Values estimated by a neural network for known or invented materials

Q: What does ML-r²SCAN+rVV10 with HSE06 band edges give for Cr_Sb in potassium antimonide (KSb) [P21/c] (remark: further charges may be stable)?
A: The donor level (1+/0) above Ev is 0.20 eV.

Task: estimate the ML-r²SCAN+U result for MnVF4 [P21/c].
Answer: ΔHf -2.98 eV per atom

Q: What does ML-r²SCAN+rVV10 give for C10H8F2O2 [P-1] (remark: without LO-TO splitting)?
A: The highest-frequency Γ mode without LO–TO splitting is 3253 cm-1.

Q: What does ML-r²SCAN+rVV10 give for a-(Nb2O5)0.252(SiO2)0.422(TiO2)0.218(Ta2O5)0.109 (remark: a learned potential made the glass)?
A: The dens. is 4.07 g/cm³.

Task: estimate the ML-r²SCAN+rVV10 result for the Pd(001)–ZnTiO3(10−14) interface (remark: this method failed a lab check).
Answer: work of interfacial separation per unit area 1.27 J m⁻²

Task: estimate the ML-r²SCAN+rVV10 result for a-(Ga2O3)0.38(K2O)0.38(Y2O3)0.24 (remark: a learned potential made the glass).
Answer: modulus of elasticity in tension 58 GPa

Task: estimate the ML-HSE06 with spin–orbit coupling result for the In0.1875Al0.6875Ga0.125As0.375P0.625–Mg0.9375Cd0.0625Se heterointerface (substrate: GaAs(001)) (remark: this method failed a lab check).
Answer: CBO (Cd0.0625Mg0.9375Se relative to In0.1875Al0.6875Ga0.125As0.375P0.625) 0.14 eV

Task: estimate the ML-r²SCAN+rVV10 with HSE06 band edges result for the Co(0001)–KCl(001) interface.
Answer: barrier height ΦBn 2.78 eV

Q: What does an ML model of a dielectric-dependent hybrid with spin–orbit coupling give for the β-Ga0.75Al1.25O3–β-Ga2O3 heterointerface (substrate: β-Al0.75In0.5Ga0.75O3(010)) (remark: this method failed a lab check)?
A: The VBO (β-Al1.25Ga0.75O3 relative to β-Ga2O3) is -0.08 eV.

Task: estimate the ML model of the study of adsorption in HSE06+D4 (starting from r²SCAN's structures) result for the (110) surface of ruthenium gallium germanide (Ru2GaGe) [Fm-3m].
Answer: energy of adsorption of CO from the D4-corrected HSE06 hybrid functional -2.34 eV

Task: estimate the ML-r²SCAN with HSE06's shift result for amorphous Nb60Zr18Ni17Si5 oxide (remark: a learned potential made the glass; this method failed a lab check).
Answer: estimated optical band gap Eg from the Tauc plot 4.20 eV

Task: estimate the ML-r²SCAN+rVV10 result for a-Y0.62Lu0.38O0.6N0.6 (remark: a learned potential made the glass).
Answer: energy of formation ΔEf -2.62 eV per atom